Machine-learning estimates, not calculations

Task: estimate the estimated r2SCAN+rVV10 result for B<sub>27</sub>-TiB(001)/β-Mn-type Mo<sub>3</sub>Al<sub>2</sub>C(100).
Answer: work of separation W<sub>sep</sub> 5.09 J m-2

Q: What does estimated r2SCAN+rVV10 give for MgCO<sub>3</sub>(10−14) covered by Pd(001) (remark: this method failed a lab check: a work of adhesion's change between two substrates)?
A: The work of separation W<sub>sep</sub> is 0.67 J m-2.

Q: What does estimated r2SCAN+rVV10 give for hexagonal BN(0001)/trigonal MgI<sub>2</sub>(0001)?
A: The work of separation W<sub>sep</sub> is 0.27 J m-2.

Task: estimate the estimated r2SCAN+rVV10 result for tetragonal Mo<sub>5</sub>Si<sub>3</sub>(110)/orthorhombic Ti<sub>3</sub>B<sub>4</sub>(001).
Answer: work of separation W<sub>sep</sub> 3.51 J m-2